Surrogate-model predictions

crystal & functional & remark & result \\
\hline
BaMoO3(100) grown on Ta(110) & surrogate r2SCAN+rVV10 & - & work of separation per unit area 3.56 J m-2 \\
SrHg(110) grown on Si2CN4(100) & surrogate r2SCAN+rVV10 & this method failed a lab check: work of separation & work of separation per unit area 1.37 J m-2 \\
SrTe(100) grown on Ca3PN(100) & surrogate r2SCAN+rVV10 & - & work of separation per unit area 0.85 J m-2 \\
Ba3GeO(010) grown on MgSc2S4(100) & surrogate r2SCAN+rVV10 & - & work of separation per unit area 1.8 J m-2 \\
Hf3Si2(110) grown on BaAg5(11-21) & surrogate r2SCAN+rVV10 & - & work of separation per unit area 2.49 J m-2 \\
BaZnO2(10-12) grown on InGaO3(11-20) & surrogate r2SCAN+rVV10 & - & work of separation per unit area 2.04 J m-2 \\
Pd3Sn(111) grown on BaNiO3(10-10) & surrogate r2SCAN+rVV10 & this method failed a lab check: work of separation & work of separation per unit area 0.8 J m-2 \\
Cu2MgSiS4(010) grown on KLaO2(0001) & surrogate r2SCAN+rVV10 & - & work of separation per unit area 0.3 J m-2 \\
HfSi(210) grown on ZrC(100) & surrogate r2SCAN+rVV10 & - & work of separation per unit area 2.12 J m-2 \\
AlSb(100) grown on AgCl(100) & surrogate r2SCAN+rVV10 & - & work of separation per unit area 1.06 J m-2 \\
LaRh(010) grown on CuSbS2(001) & surrogate r2SCAN+rVV10 & this method failed a lab check: work of separation & work of separation per unit area 1.71 J m-2 \\
Hf(10-10) grown on Dy(10-10) & surrogate r2SCAN+rVV10 & - & work of separation per unit area 2.76 J m-2 \\
NdB6(111) grown on SiTe2(0001) & surrogate r2SCAN+rVV10 & - & work of separation per unit area 0.64 J m-2 \\
ThP(100) grown on Ge(100) & surrogate r2SCAN+rVV10 & this method failed a lab check: work of separation & work of separation per unit area 1.72 J m-2 \\
V(110) on Nb-ended NbB2(0001) (aluminium diboride structure) & surrogate r2SCAN+rVV10 & this method has passed no lab check, and failed one on pairs that react & interface separation energy 5.35 J m-2 \\
Immm Nb3B4(001) on Pm-3n V3Ge(110) & surrogate r2SCAN+rVV10 & - & work of separation per unit area 5.45 J m-2 \\
TiO(001) grown on PtGe2(010) & surrogate r2SCAN+rVV10 & - & work of separation per unit area 2.02 J m-2 \\
CdCN2(01-12) grown on CaSb2O6(10-12) & surrogate r2SCAN+rVV10 & - & work of separation per unit area 0.92 J m-2 \\
Ir(001)/YOF(0001) stack & surrogate r2SCAN+rVV10 & this method failed a lab check: a work of adhesion's change between two substrates & interface separation energy 0.56 J m-2 \\
Ni2In3(0001) grown on TmIn3(111) & surrogate r2SCAN+rVV10 & - & work of separation per unit area 1.61 J m-2 \\
ZrIr3(111) grown on Ti2GaC(0001) & surrogate r2SCAN+rVV10 & - & work of separation per unit area 5.52 J m-2 \\
Ni(100) grown on InSe(0001) [P-6m2] & surrogate r2SCAN+rVV10 & this method failed a lab check: work of separation & work of separation per unit area 1.31 J m-2 \\
Pt(001)/Ti-terminated CaTiO3(010) stack & surrogate r2SCAN+rVV10 & this method failed a lab check: a work of adhesion's change between two substrates & interface separation energy 1.38 J m-2 \\
Pm-3m Cu3Au(100) on I4/m Ti5Se4(110) & surrogate r2SCAN+rVV10 & - & work of separation per unit area 1.63 J m-2 \\